At the ML-HSE06 with spin–orbit coupling level, In0.3125Ga0.6875As/Al0.625Ga0.375As on GaAs(001) (remark: this method failed a lab check) shows a barrier height for electrons going from In₀.₃₁₂₅Ga₀.₆₈₇₅As to Al₀.₆₂₅Ga₀.₃₇₅As of 0.6 eV. At the ML-RPBE level, Zr₃Mg (111) (space group Pm-3m) shows an energy of adsorption of H₂O (GGA-RPBE) of -0.8 eV. At the ML-r²SCAN level, HfSiO₄ covered by HfZr (remark: a learned potential made the glass; this method failed a lab check) shows an eWF of 3.9 eV. At the ML model of a learned potential level, Ge₅₅As₁₁Te₃₀Se₄ glass shows a dens. of 5.2 g/cm³. At the ML-r²SCAN level, Tl₂Mg₁₅Be₁₅S₃₂ (space group P-4) shows a r2SCAN-calculated ε_inf of 5.0. According to ML-r²SCAN, Sr₂WO₄S (space group Pna2₁) has a r2SCAN-calculated ε_inf of 4.1. According to ML-r²SCAN+rVV10, Ge₂₅As₁₉Sb₉Ti₄₇ glass (remark: a learned potential made the glass) has a dens. of 5.6 g/cm³. According to ML-r²SCAN, RbLiNp₂S₄ (space group Cmcm) has an electronic dielectric constant of 6.1. According to ML-r²SCAN with HSE06 band edges, In₂AsP (001) with an Er₅Si₃ overlayer (remark: this method failed a lab check; 4f levels left out) has a Schottky barrier Φ_n of -0.2 eV. According to ML-r²SCAN with HSE06 band edges, a vacant Se site (Va_Se) in Bi₂Se₃ (space group Fddd) (in the growth regime where the defect forms most readily) (remark: further charges may be stable) has an E_form (E_F at midgap) of 0.3 eV. At the ML-r²SCAN+rVV10 level, Zn₄BeTe₅ (space group I-4) shows a lattice contribution to the thermal conductivity at 300 K (directional average, single isotope per element, r2SCAN + BTE) of 15 W/(m·K). At the ML-r²SCAN level, Nb₁₂N₁₃ (space group C2/m) shows an elastic shear modulus of 175 GPa. According to ML-HSE, Al₂SbAs (space group Pnnm) has a predicted band gap of 1.5 eV. According to ML-HSE, a Bi dopant on a Si site (Bi_Si) in Al₂SiO₅ (space group P-1) (remark: further charges may be stable) has a trap level E_t − E_v (-/0) of 3.4 eV. At the ML-r²SCAN+rVV10 with HSE06 band edges level, Pm-3m AuZn(110) on P21/c HfO2(11-1) (remark: this method failed a lab check) shows a Schottky barrier Φ_n of 2.0 eV. At the ML-r²SCAN level, TaYB (space group Cmcm) shows a predicted band gap of 0.0 eV. At the ML-r²SCAN level, B₄O₃N₂ (space group P2₁/m) shows a r2SCAN-calculated ε_inf of 2.9. At the ML-r²SCAN+rVV10 level, Ba₄Ta₂O₉ (10-10) on LaRh (001) (remark: this method failed a lab check) shows a W_sep of 1.2 J/m^2. According to ML-r²SCANh, CaY₆Si₂S₁₄ (space group P3) has a total (electronic + ionic) dielectric constant of 16. According to ML-r²SCAN+rVV10 with HSE06 band edges, a vacant Sr site (Va_Sr) in SrMn₂As₂ (space group I4/mmm) (in the growth regime where the defect forms most readily) (remark: further charges may be stable) has an E_form (E_F at midgap) of 0.7 eV. According to ML-r²SCAN+rVV10, Mn5Si3-type Ti₅Si₃ (0001) has a WF of 3.3 eV. According to ML-r²SCAN with HSE06 band edges, 4H-SiC (0001) with a Mg₂Er overlayer (remark: this method failed a lab check; 4f levels left out) has a Schottky barrier Φ_n of 1.2 eV. At the ML-r²SCAN level, In₃Pd₂Tl₄ (10-12) (space group P-3m1) shows a specific surface energy of 0.4 J/m^2. According to ML-r²SCAN, Ta4Cr3Pd (space group Pmmm) has an incompressibility of 220 GPa.